About these data: all values are estimated by a machine-learned model of the named method and are neither calculated nor measured. Some random noise has been added.

The ML-HSE06 functional places the pair binding strength (energy by which the neutral pair lies below its separate neutral constituents) for substitutional In on the Si site as a nearest neighbour of In on the Si sublattice in hafnon, HfSiO4 at 0.08 eV.
Based on ML-HSE06, the interstitial detachment energy (cost of moving the added interstitial far from the cluster, all species neutral) for the Ag_i defect trapped by a cluster of two Te substituted next to a vacancy in Ge (Fd-3m) is estimated at 2.3 eV.
Turning to MgO with Zr occupying one Mg site sitting right next to one Te atom in place of a host O atom, the ML-HSE06 neutral-state binding energy amounts to 0.11 eV.
The ML-r2SCAN functional places the segregation energy per dopant atom for interstitial F in the interfacial region of Li/Si(111) (remark: an idealized interface) at -4.0 eV.
According to ML-HSE06, the binding energy (drop in energy from two distant neutral defects to one neutral pair) for the 1NN complex of the O monovacancy with Ni at a site normally held by Si in hafnon, HfSiO4 equals 5.8 eV.
ML-r2SCAN+rVV10 puts the work of separation (relaxed, with the impurity staying on whichever surface gives the lower energy) for Ir(111)/Fe2P-type Pd2Si(0001) with O impurities at 5.5e14 cm⁻² between film and substrate (remark: this method has passed no lab check, and failed one on pairs that react) at 2.0 J/m².
This section concerns Ag(111)/PdCoO2(01-12) (delafossite structure) with 12.8 atoms/nm² of O between film and substrate (remark: this method has passed no lab check, and failed one on pairs that react), whose relaxed work of adhesion in ML-r2SCAN+rVV10 is about 1.1 J/m².
For the sequential binding energy (energy with which the preformed neutral cluster holds one further neutral interstitial) of the vacancy-dopant cluster B4V in Ge (Fd-3m) with interstitial W attached, ML-HSE06 yields about 5.47 eV.
Using ML-r2SCAN, we find that the best-site segregation energy for an extra Zr atom between lattice sites sitting between the RuO2 film and the Ge(001) surface (remark: an idealized interface) is -8.0 eV.
Going by ML-r2SCAN, the work of separation (relaxed separated slabs minus the joined interface, per unit area, with the impurity on its preferred side) for the Ga(010)/FeB-type TiSi(001) interface with Cl impurities at 1.2e15 cm⁻² (remark: not checked against measurements) should be 0.1 J/m2.
Our ML-HSE06 estimate of the defect-pair binding energy (all species neutral, positive for attraction) for the In_Si substitutional defect and an empty C lattice site in adjacent positions in the 4H-SiC lattice is 3.5 eV.
If ML-r2SCAN is used for a single Hf interstitial at the plane of contact between Sc2Pt and Si(001) (remark: an idealized interface), the resulting interfacial segregation energy is about -3.0 eV.
For reference, the ML-r2SCAN dopant segregation energy (positive if the dopant prefers the semiconductor interior to every interface site) for As at a site normally held by Si at the buried interface of TaNi2-covered Si(111) (remark: an idealized interface) is -0.9 eV.
This section concerns one N atom in an interstitial position at the junction of Sb and SiGe(110) (remark: an idealized interface), whose interfacial segregation energy in ML-r2SCAN is -0.7 eV.
Our ML-r2SCAN estimate of the relaxed interfacial work of separation for Ti(0001) in contact with paratellurite-type TeO2(101) across an interface containing 11.6 B atoms per square nanometre (remark: not checked against measurements) is 2.9 J/m2.
In the ML-HSE06 description of the Hf_Ge substitutional defect as a nearest neighbour of interstitial Mn in SiGe, ordered as zinc blende (the real alloy is random) (remark: all defects neutral), the binding energy is 1.1 eV.
Note on a complex of the Cu interstitial and a single Zn atom replacing Ge at nearest-neighbour separation in SiGe, ordered as zinc blende (the real alloy is random): association energy (energy released on pairing, with all species neutral) with ML-HSE06 is 1.8 eV.
The ML-r2SCAN+rVV10 data give the work of separation for an overlayer of Bi(0001) on Fe2P-type Pd2Si(0001) with a sheet density of 1.2e15 Cl atoms per cm² at the buried interface (remark: this method has passed no lab check, and failed one on pairs that react) as 0.7 J/m².
